Estimates for ideal, clean interfaces

{"compound": "TiGa₃(001) [I4/mmm] deposited on Sr₂NBr(10-11) [R-3m]", "method": "surrogate r2SCAN+rVV10", "remark": "this method failed a lab check: work of separation", "work of separation [J/m²]": 0.7}
{"compound": "P-62m TaN(10-11) on Fm-3m SrO(100)", "method": "surrogate r2SCAN+rVV10", "remark": "this method failed a lab check: work of separation", "work of separation [J/m²]": 1.28}
{"compound": "Ce(111) bonded to ZrSi(210)", "method": "surrogate r2SCAN+rVV10", "remark": "this method has passed no lab check, and failed one on pairs that react", "work of separation [J/m²]": 2.66}
{"compound": "Pd(111) bonded to MoB₂(01−12)", "method": "surrogate r2SCAN+rVV10", "remark": "this method has passed no lab check, and failed one on pairs that react", "work of separation [J/m²]": 3.95}
{"compound": "V₃Si(100) [Pm-3n] deposited on AgAlTe₂(101) [I-42d]", "method": "surrogate r2SCAN+rVV10", "remark": "this method failed a lab check: work of separation", "work of separation [J/m²]": 2.08}
{"compound": "InBi(001) [P4/nmm] deposited on Ti₅Al₂C₃(0001) [R-3m]", "method": "surrogate r2SCAN+rVV10", "work of separation [J/m²]": 2.55}
{"compound": "Li(110) [Im-3m] deposited on TaRu(111) [P4/mmm]", "method": "surrogate r2SCAN+rVV10", "work of separation [J/m²]": 2.83}
{"compound": "Y₂C(10-14) [R-3m] deposited on Ag(100) [Fm-3m]", "method": "surrogate r2SCAN+rVV10", "work of separation [J/m²]": 1.79}
{"compound": "HoTe(100) [Fm-3m] deposited on ZrH₂(101) [I4/mmm]", "method": "surrogate r2SCAN+rVV10", "work of separation [J/m²]": 1.2}
{"compound": "K₂S(111) [Fm-3m] deposited on ThO₂(111) [Fm-3m]", "method": "surrogate r2SCAN+rVV10", "work of separation [J/m²]": 0.26}
{"compound": "DyNiSb(100) [F-43m] deposited on Cu₂CdGeTe₄(001) [I-42m]", "method": "surrogate r2SCAN+rVV10", "work of separation [J/m²]": 1.79}
{"compound": "ZrSi(111) [Cmcm] deposited on FeP₂(010) [Pnnm]", "method": "surrogate r2SCAN+rVV10", "remark": "this method failed a lab check: work of separation", "work of separation [J/m²]": 2.79}
{"compound": "P63/mmc Co(10-10) on Pca21 HfO2(100)", "method": "surrogate r2SCAN+rVV10", "remark": "this method failed a lab check: work of separation", "work of separation [J/m²]": 1.6}
{"compound": "YPt₂(111) [Fd-3m] deposited on PtCoO₂(0001) [R-3m]", "method": "surrogate r2SCAN+rVV10", "work of separation [J/m²]": 5.34}
{"compound": "TaRu(111) [P4/mmm] deposited on AlP(111)A [F-43m]", "method": "surrogate r2SCAN+rVV10", "remark": "this method failed a lab check: work of separation", "work of separation [J/m²]": 3.3}
{"compound": "TaNi₂(001) [I4/mmm] deposited on Sb(0001) [R-3m]", "method": "surrogate r2SCAN+rVV10", "work of separation [J/m²]": 1.91}
{"compound": "Ca₃WO₆(010) [P2₁/c] deposited on CaP(10-10) [P-62m]", "method": "surrogate r2SCAN+rVV10", "work of separation [J/m²]": 2.15}
{"compound": "ZrNi₃(0001) [P6₃/mmc] deposited on AlP(111)B [F-43m]", "method": "surrogate r2SCAN+rVV10", "remark": "this method failed a lab check: work of separation", "work of separation [J/m²]": 2.61}
{"compound": "MgB₂(10-10) [P6/mmm] deposited on Mg₂PN₃(100) [Cmc2₁]", "method": "surrogate r2SCAN+rVV10", "remark": "this method failed a lab check: work of separation", "work of separation [J/m²]": 2.8}
{"compound": "Al3Sc(111) on SrSnO3(001) (orthorhombic perovskite structure)", "method": "surrogate r2SCAN+rVV10", "remark": "this method failed a lab check: a work of adhesion's change between two substrates", "work of separation [J/m²]": 3.09}
{"compound": "Ca₄Al₆O₁₃(100) [I-43m] deposited on ZrCoBi(100) [F-43m]", "method": "surrogate r2SCAN+rVV10", "work of separation [J/m²]": 1.24}
{"compound": "CoPt(101) [P4/mmm] deposited on CuGaS₂(101) [I-42d]", "method": "surrogate r2SCAN+rVV10", "remark": "this method failed a lab check: work of separation", "work of separation [J/m²]": 1.52}
{"compound": "Fm-3m PtSn2(110) on F-43m ZnS(110)", "method": "surrogate r2SCAN+rVV10", "remark": "this method failed a lab check: work of separation", "work of separation [J/m²]": 0.51}
{"compound": "AgCd₂GaS₄(100) [Pmn2₁] deposited on MoS₂(0001) [P6₃/mmc]", "method": "surrogate r2SCAN+rVV10", "work of separation [J/m²]": 0.29}